Values estimated by a neural network for possibly hypothetical materials (not simulated directly).

- InAuZn2S4 (space group I-42m, no. 121), at 300 kelvin: ML-r2SCAN isotopically pure lattice thermal conductivity 1.23 W/(m·K)
- V2Rh5Ge (space group Pbam): ML-r2SCAN bulk elastic modulus 241 GPa
- Sr2Pd6P3 (space group P-62m): ML-r2SCAN shear modulus μ 43.0 GPa
- Sn3AlY2 (space group P4/nmm, no. 129): ML-r2SCAN shear modulus μ 37.5 GPa